The numbers that follow are not calculations or measurements: all are machine-learned estimates of what the specified method would give. Some random noise has been added.

Density functional theory with ML-hybrid DFT (HSE06) puts the complex binding energy (neutral pair from neutral constituents, positive = bound) for a Zr atom occupying an In lattice site neighboring a N atom occupying a P lattice site (Zr_In–N_P) in indium monophosphide at 1.4 eV.
In the case of Fe on Si's site next to interstitial Ni in 4H-SiC (P63mc), the binding energy (neutral defects, positive means attraction) from ML-hybrid DFT (HSE06) is 2.84 eV.
In ML-hybrid DFT (HSE06), the binding energy (positive if they attract) (between neutral defects) associated with Sb on O's site next to Zr on Sn's site in alpha-SnO (P4/nmm) is about -0.7 eV.
For a system consisting of Br on O's site next to Co on La's site in rhombohedral LaAlO3 (R-3c), the ML-hybrid DFT (HSE06) binding energy (positive if they attract) (between neutral defects) is about 3.0 eV.
We consider the C_O–Cu_Si pair in alpha-quartz SiO2, for which the ML-hybrid DFT (HSE06) Eb (energy cost of separating the pair) for neutral defects is 2.7 eV.
Within the ML-hybrid DFT (HSE06) approximation, the E_bind (> 0 is attractive) for neutral pair from neutral constituents for Bi on O's site next to interstitial Au in rhombohedral LaAlO3 (R-3c) takes the value 1.01 eV.
In the case of a Na interstitial paired with a H atom occupying a C lattice site in 4H-silicon carbide (P6₃mc), the pairing energy (neutral defects, positive = bound) from ML-hybrid DFT (HSE06) is 4.0 eV.
Method: ML-hybrid DFT (HSE06); property: binding energy of the complex (> 0 is attractive) for neutral pair from neutral constituents; structure: Hf in an interstitial position next to S in an interstitial position in θ-Al2O3; value: about 5.71 eV.
